Pb2Sb2Te3 (space group No. 166), (10-14) surface plane
functional: ML-r²SCAN
surface formation energy: 0.22 J/m^2

Na15Sr18Mg21Pd5Pb3 (space group P4mm), (110) surface
functional: ML-GGA-PBEsol
surface formation energy: 0.47 J/m^2

Ba4SrInGa5 (space group Immm), (114) surface
functional: ML-r²SCAN
surface formation energy: 0.56 J/m^2

Sc2WTe5 (space group No. 1), (110) surface plane
functional: ML-r²SCAN+rVV10
surface formation energy: 0.34 J/m^2

Mn2NiCuSb2 (space group F-43m), (311) surface
functional: ML-r²SCAN
surface formation energy: 1.26 J/m^2

Ca2Nd2O5 (space group No. 63), (132) surface plane
functional: ML-r²SCAN
surface formation energy: 1.00 J/m^2

SrIr2O4 (space group No. 57), (110) surface plane
functional: ML-r²SCAN
surface formation energy: 1.39 J/m^2

Rb2TiOS2 (space group No. 25), (001) surface plane
functional: ML-r²SCAN+rVV10
surface formation energy: 0.25 J/m^2

Mo2SbSe2 (space group No. 11), (103) surface plane
functional: ML-r²SCAN
surface formation energy: 0.42 J/m^2

Mg2Zr4Zn3Pt5 (space group P-4m2), (112) surface
functional: ML-r²SCAN
surface formation energy: 1.57 J/m^2

BaZrCl6 (space group R-3), (10-14) surface
functional: ML-r²SCAN+rVV10
surface formation energy: 0.25 J/m^2

BaCaMgP2 (space group Cmc21), (110) surface
functional: ML-r²SCAN+rVV10
surface formation energy: 0.90 J/m^2